Machine-learning estimates, not calculations

formula & symmetry & system & theory & remark & result \\
\hline
anatase titanium dioxide & - & interstitial Mo (Mo_i) diffusion, q=+6 & ML-predicted DFT-HSE06 & - & migration barrier 2.34 eV \\
GaN (gallium nitride) & - & Hf incorporated on the Ga sublattice complexed with interstitial vanadium & surrogate DFT-HSE06 & - & complex binding energy for Hf_Ga (q = +1) + vanadium_i (q = +1) ⇌ (Hf_Ga–vanadium_i) (q = +2) (positive if bound) -0.17 eV \\
Si (silicon) & - & substitutional S impurity complexed with interstitial Cu (S_Si–Cu_i) & surrogate DFT-HSE06 & - & complex binding energy for S_Si (q = 0) + Cu_i (q = 0) ⇌ (S_Si–Cu_i) (q = 0) (positive if bound) 1.14 eV \\
fluorite calcium fluoride & - & Mn incorporated on the Ca sublattice complexed with interstitial H (Mn_Ca–H_i) & surrogate DFT-HSE06 & shallow levels aren't counted & transition level ε(1+/0) measured from the VBM 5.56 eV \\
ZnSe (zinc selenide) & - & Mg incorporated on the Zn sublattice complexed with interstitial Co (Mg_Zn–Co_i) & surrogate DFT-HSE06 & - & complex binding energy for Mg_Zn (q = 0) + Co_i (q = +1) ⇌ (Mg_Zn–Co_i) (q = +1) (positive if bound) 0.13 eV \\
baddeleyite (zirconia) & - & S incorporated on the O sublattice complexed with interstitial vanadium & surrogate DFT-HSE06 & - & complex binding energy for S_O (q = +4) + vanadium_i (q = +3) ⇌ (S_O–vanadium_i) (q = +7) (positive if bound) -1.52 eV \\
CuAu-I ordered InGaAs2 & - & Ta incorporated on the Ga sublattice complexed with Y incorporated on the In sublattice (Ta_Ga–Y_In), alloy in an ordered configuration & ML-predicted DFT-HSE06 & shallow levels aren't counted & transition level ε(2+/1+) measured down from the CBM 0.25 eV \\
cubic boron arsenide & F-43m, #216 & Sr incorporated on the B sublattice complexed with an As vacancy (Sr_B–V_As) & ML-predicted DFT-HSE06 & shallow levels aren't counted & transition level ε(0/1−) measured from the VBM 1.21 eV \\
CdTe (cadmium telluride) & - & Ba incorporated on the Cd sublattice complexed with interstitial H (Ba_Cd–H_i) & ML-predicted DFT-HSE06 & - & complex binding energy for EF at the CBM (positive if bound) 0.15 eV \\
α-quartz silica & - & As incorporated on the Si sublattice complexed with interstitial Fe (As_Si–Fe_i) & ML-DFT-HSE06 & - & complex binding energy for As_Si (q = +1) + Fe_i (q = 0) ⇌ (As_Si–Fe_i) (q = +1) (positive if bound) 1.64 eV \\
ZnO (zinc oxide) & - & S incorporated on the O sublattice complexed with Sr incorporated on the Zn sublattice (S_O–Sr_Zn) & estimated DFT-HSE06 & - & complex binding energy for S_O (q = 0) + Sr_Zn (q = 0) ⇌ (S_O–Sr_Zn) (q = 0) (positive if bound) -0.29 eV \\
hexagonal lanthanum oxide & P-3m1, #164 & P incorporated on the La sublattice complexed with P incorporated on the La sublattice (P_La–P_La) & ML-DFT-HSE06 & shallow levels aren't counted & transition level ε(2+/0) measured from the VBM 3.64 eV \\
HfZrO4 (HZO) & Pc, #7 & Ga incorporated on the Hf sublattice complexed with Mn incorporated on the Hf sublattice (Ga_Hf–Mn_Hf), alloy in an ordered configuration & ML-predicted DFT-HSE06 & - & complex binding energy for Ga_Hf (q = -1) + Mn_Hf (q = +1) ⇌ (Ga_Hf–Mn_Hf) (q = 0) (positive if bound) 0.4 eV \\
molybdenite (molybdenum disulfide) & P63/mmc, #194 & B incorporated on the Mo sublattice complexed with Re incorporated on the Mo sublattice (B_Mo–Re_Mo) & estimated DFT-HSE06 & - & complex binding energy for B_Mo (q = -1) + Re_Mo (q = +1) ⇌ (B_Mo–Re_Mo) (q = 0) (positive if bound) 0.42 eV \\
4H-SiC & P63mc & Ga on Si's site next to Ru on C's site & ML-predicted DFT-HSE06 & - & complex binding energy for Ga_Si (q = -1) + Ru_C (q = +3) ⇌ (Ga_Si–Ru_C) (q = +2) (positive if bound) 2.05 eV \\
α-alumina & - & interstitial C complexed with interstitial H (C_i–H_i) & ML-DFT-HSE06 & - & complex binding energy for C_i (q = -2) + H_i (q = -1) ⇌ (C_i–H_i) (q = -3) (positive if bound) 0.21 eV \\
Ge (germanium) & - & interstitial Mn complexed with interstitial O (Mn_i–O_i) & ML-DFT-HSE06 & - & complex binding energy for neutral defects (positive if bound) 0.53 eV \\
2H-tungsten disulfide & - & Zr incorporated on the W sublattice complexed with interstitial K (Zr_W–K_i) & surrogate DFT-HSE06 & shallow levels aren't counted & transition level ε(0/1−) measured from the VBM 0.11 eV \\
zinc-blende SiGe & - & Au incorporated on the Ge sublattice complexed with N incorporated on the Ge sublattice (Au_Ge–N_Ge), alloy in an ordered configuration & estimated DFT-HSE06 & - & complex binding energy for Au_Ge (q = -1) + N_Ge (q = -1) ⇌ (Au_Ge–N_Ge) (q = -2) (positive if bound) 0.63 eV \\
bixbyite indium oxide & - & interstitial Zn (Zn_i) diffusion, q=0 & ML-estimated DFT-HSE06 & - & migration barrier 0.64 eV \\
wurtzite AlN & P63mc & Mo on Al's site next to interstitial Cl & estimated DFT-HSE06 & shallow levels aren't counted & transition level ε(4+/3+) measured from the VBM 0.33 eV \\
cubic yttrium oxide & Ia-3, #206 & C incorporated on the O sublattice complexed with interstitial Cl (C_O–Cl_i) & ML-DFT-HSE06 & shallow levels aren't counted & transition level ε(1−/3−) measured from the VBM 4.26 eV \\
GaAs (gallium arsenide) & - & Ba incorporated on the Ga sublattice complexed with an As vacancy (Ba_Ga–V_As) & ML-estimated DFT-HSE06 & - & complex binding energy for neutral defects (positive if bound) 2.48 eV \\
hexagonal germanium dioxide & - & Ni incorporated on the Ge sublattice complexed with interstitial Li (Ni_Ge–Li_i) & ML-predicted DFT-HSE06 & - & complex binding energy for EF at midgap (positive if bound) 1.62 eV \\